A fitted model's guesses for materials that may not exist (not first-principles results):

Sr2CuO2Br2 bilayer
functional: ML-r²SCAN+rVV10
remark: this method failed a lab check
interlayer separation energy: 0.30 J/m2

bilayer V2SiTe4
functional: ML-r²SCAN+rVV10
remark: this method failed a lab check
interlayer separation energy: 0.31 J/m2

bilayer Sr2NiO2I2
functional: ML-r²SCAN+rVV10
remark: this method failed a lab check
interlayer separation energy: 0.27 J/m2

VTe2 bilayer
functional: ML-r²SCAN+rVV10
remark: this method failed a lab check
interlayer separation energy: 0.36 J/m2

bilayer PdSO3
functional: ML-r²SCAN+rVV10
remark: this method failed a lab check
interlayer separation energy: 0.31 J/m2

bilayer VTe2Br2
functional: ML-r²SCAN+rVV10
remark: this method failed a lab check
interlayer separation energy: 0.24 J/m2

bilayer Ti2PTe2
functional: ML-r²SCAN+rVV10
remark: this method failed a lab check
interlayer separation energy: 0.37 J/m2

Nb2Se6I bilayer
functional: ML-r²SCAN+rVV10
remark: this method failed a lab check
interlayer separation energy: 0.29 J/m2